These calculated values have been blurred a little, so none is exact.

At the approximate HSE06 level, the E_bind for neutral defects (> 0 is attractive) for a tantalum dopant on a tungsten site neighboring a tungsten vacancy defect in 2H-tungsten(IV) selenide (#194) is about 0.61 eV.
At the approximate HSE06 level, the E_bind for neutral defects (> 0 is attractive) for vanadium (V, which isn't a vacancy) on Si's site next to a vacancy of Si in 4H-SiC (P63mc) (remark: vanadium_Si–v_Si(0) can rearrange into a lower defect; vanadium_Si–v_Si can rearrange into a lower defect; v_Si can rearrange into a lower defect) is 0.9 eV.
For the E_bind for neutral defects (> 0 is attractive) of Nb on W's site next to a vacancy of S in 2H-WS2 (P63/mmc), approximate HSE06 yields 0.6 eV.
For the E_bind for neutral defects (> 0 is attractive) for a gallium antisite on the arsenic site neighboring a selenium dopant on an arsenic site in cubic gallium(III) arsenide, the approximate HSE06 value is 1.41 eV.
In the approximate HSE06 description of an aluminum dopant on a hafnium site neighboring a scandium dopant on a hafnium site in monoclinic hafnium dioxide (#14) (remark: the host may rearrange around Al_Hf–Sc_Hf(0)), the E_bind for neutral defects (> 0 is attractive) is about 1.64 eV.
For Cl on O's site next to Mg on Ga's site in β-Ga2O3 (C2/m), the E_bind for neutral defects (> 0 is attractive) at the approximate HSE06 level of theory is about 4.35 eV.
The value we adopt for the approximate HSE06 E_bind for neutral defects (> 0 is attractive) of an aluminum dopant on a zinc site neighboring a hydrogen interstitial defect in B4 zinc(II) oxide is -0.52 eV.
For Al on Ga's site next to Li on Ga's site in wurtzite GaN (P63mc), the E_bind for neutral defects (> 0 is attractive) expected from approximate HSE06 is -0.37 eV.
For Lu on Hf's site next to Sc on Hf's site in monoclinic HfO2 (P21/c), the approximate HSE06 E_bind for neutral defects (> 0 is attractive) is about 0.28 eV.
For a system consisting of a cadmium dopant on a gallium site neighboring a fluorine interstitial defect in hexagonal gallium(III) nitride (remark: Cd_Ga–F_i can rearrange into a lower defect; F_i can rearrange into a lower defect), the approximate HSE06 E_bind for neutral defects (> 0 is attractive) is 0.67 eV.
Note on F on O's site next to Mg on Hf's site in HfZrO4 (Pc, an ordered alloy) (remark: the host may rearrange around Mg_Hf(0)): E_bind for neutral defects (> 0 is attractive) with approximate HSE06 is about 5.4 eV.
